La3CuGeS7 (P63), Mg on Cu's site; ML-hybrid DFT (HSE06) (remark: further charges may be stable); (+/0) donor level above the valence band 2.64 eV
monoclinic Tl₂ScNpSeS₃ (P2₁, monoclinic), lead incorporated on the thallium sublattice; ML-r²SCAN+rVV10 with HSE06 band edges (remark: further charges may be stable); (+/0) donor level above the valence band 1.50 eV
monoclinic HfSe₃ (P2₁/m, monoclinic), fluorine incorporated on the selenium sublattice; ML-hybrid DFT (HSE06) (remark: further charges may be stable); (+/0) donor level above the valence band 0.94 eV
monoclinic Y₂Si₂S₇ (P2₁/m, monoclinic), sulfur interstitial; ML-r²SCAN with HSE06 band edges (remark: further charges may be stable); (+/0) donor level above the valence band 0.85 eV
AgGe2InS4 (I-42m), In on Ge's site; ML-r²SCAN with HSE06 band edges (remark: further charges may be stable); (+/0) donor level above the valence band 0.58 eV
rhombohedral ScNaO₂ (R3̄m, rhombohedral), oxygen interstitial; ML-hybrid DFT (HSE06) (remark: further charges may be stable); (+/0) donor level above the valence band 0.73 eV
tetragonal TiZrO₄ (I4₁/amd, tetragonal), zirconium interstitial; ML-r²SCAN with HSE06 band edges (remark: further charges may be stable); (+/0) donor level above the valence band 4.35 eV
CaSe (Fm-3m), interstitial Li; ML-hybrid DFT (HSE06) (remark: further charges may be stable); (+/0) donor level above the valence band 2.96 eV
monoclinic Sr₃P₃N₇ (P2/c, monoclinic), sulfur incorporated on the nitrogen sublattice; ML-DD-RSH-CAM (remark: further charges may be stable); (+/0) donor level above the valence band 3.54 eV
orthorhombic Ta₂CaN₄ (Cmcm, orthorhombic), tantalum vacancy; ML-r²SCAN with HSE06 band edges (remark: further charges may be stable); (+/0) donor level above the valence band 0.72 eV
tetragonal BeCd₃S₄ (I4̄2m, tetragonal), sulfur-on-beryllium antisite; ML-hybrid DFT (HSE06) (remark: further charges may be stable); (+/0) donor level above the valence band 0.94 eV
chalcopyrite AlAgTe₂, aluminum-on-tellurium antisite; ML-r²SCAN with HSE06 band edges (remark: further charges may be stable); (+/0) donor level above the valence band 0.61 eV
rhombohedral Al₄B₆O₁₅ (R3, rhombohedral), nickel incorporated on the aluminum sublattice; ML-r²SCAN with HSE06 band edges (remark: further charges may be stable); (+/0) donor level above the valence band 1.36 eV
rhombohedral Sr₂K₂Te₃ (R3̄m, rhombohedral), tellurium vacancy; ML-hybrid DFT (HSE06) (remark: further charges may be stable); (+/0) donor level above the valence band 2.24 eV
UBeCdGeTe6 (P63/m), interstitial Te; ML-r²SCAN with HSE06 band edges (remark: further charges may be stable); (+/0) donor level above the valence band 0.39 eV
tetragonal AlNbLiF₉ (P4/nbm, tetragonal), fluorine vacancy; ML-r²SCAN with HSE06 band edges (remark: further charges may be stable); (+/0) donor level above the valence band 5.40 eV